Values estimated by a neural network for real and hypothetical materials (not calculations)

formula, functional, remark, work of separation [J/m²]
Au(001)/Na2O(111) stack, ML-r²SCAN+rVV10, this method failed a lab check, 0.69
Sn(100)/Si-terminated La2SiO5(010) stack, ML-r²SCAN+rVV10, this method failed a lab check, 0.54
Sr(111) on CoSi(110) (FeSi structure), ML-r²SCAN+rVV10, this method failed a lab check, 2.13
Sb(0001)/NaCl(001) stack, ML-r²SCAN+rVV10, this method failed a lab check, 0.20